Approximate values from a learned model for possibly hypothetical materials (not first-principles results)

When Ca₃Ga₄Ge₃Te₁₂ (Cm, monoclinic) is calculated with ML-r2SCAN with spin–orbit coupling, the valence-band spin splitting is 49.72 meV.

When Tm₂MgTe₄ (I-42d, tetragonal) is calculated with ML-r2SCAN with spin–orbit coupling, the valence-band spin splitting is 0.08 meV.